A fitted model's guesses for real and hypothetical materials (not calculations)

When O8PtSr4Ti (space group #65) is calculated with ML-r²SCAN+U, the me* is 0.68 m_e. When InK4O8Rh3 (space group #2) is calculated with ML-r2SCAN meta-GGA, the me* is 2.32 m_e. When Na2YMn3V3O14 (space group R3m) is calculated with ML-r²SCAN+U, the me* is 2.37 m_e. When Al4Ba2O10Ti (space group #119) is calculated with ML-r2SCAN meta-GGA, the me* is 4.0 m_e. When CsH2O3P (space group #14) is calculated with ML-r2SCAN meta-GGA, the me* is 3.4 m_e. When YMg30NiO32 (space group P4/mmm) is calculated with ML-r²SCAN+U, the me* is 1.32 m_e. When Hf3O25Pt6Ti4 (space group #35) is calculated with ML-r²SCAN+rVV10, without spin-orbit coupling, over all directions, the me* is 1.48 m_e. When Ca3Cl2F24Sn7Zn3 (space group #1) is calculated with ML-r2SCAN meta-GGA, the me* is 1.27 m_e. When KLi2YBr6 (space group R3) is calculated with ML-r²SCAN+rVV10, the me* is 7.4 m_e. When Ge2Sb3As3S11 (space group P-1) is calculated with ML-r²SCAN+rVV10, the me* is 0.67 m_e. We ran ML-r²SCAN+rVV10 on ErO6SeY (space group #9) and found that its me* is 0.74 m_e. When BiLi2S4Sc (space group #10) is calculated with ML-r2SCAN meta-GGA, the me* is 0.68 m_e. We ran ML-r²SCAN+rVV10 on Al2S6SiSr (space group #15) and found that its me* is 0.93 m_e. When BaFr2Se6Te2 (space group #2) is calculated with ML-r²SCAN+rVV10, the me* is 0.80 m_e. We ran ML-r²SCAN+rVV10 on AgNaS (space group #119) and found that its me* is 0.29 m_e. We ran ML-r2SCAN meta-GGA on AcH9Ho2O9 (space group #111) and found that its me* is 0.50 m_e.